Compound  Symmetry  Case  Functional  Result
RbVO₂(SO₄)  P2₁2₁2₁, orthorhombic  (1 0 0)-oriented surface  ML-r2SCAN  surface energy 0.24 J m⁻²
C₆H₈CdI₂N₄(0 0 1) surface  C2/c, monoclinic  from the bulk band edges  ML-r2SCAN+rVV10  valence band maximum below the vacuum level 5.83 eV